Machine-learning estimates, not calculations

formula  method  remark  separation work [J/m²]
I-42d MgSiAs2(001) with a Fm-3m Pt(111) overlayer  ML-r2SCAN+rVV10  this method failed a lab check: work of separation  3.07
I-42m Cu2ZnGeS4(110) with a Fd-3m La2Hf2O7(110) overlayer  ML-r2SCAN+rVV10  -  0.55
C2/m TiO(201) with a Fm-3m Fe3Al(110) overlayer  ML-r2SCAN+rVV10  -  3.12
P-3m1 Co2AlSi2(0001) with an I41/amd Mo2N(101) overlayer  ML-r2SCAN+rVV10  -  4.26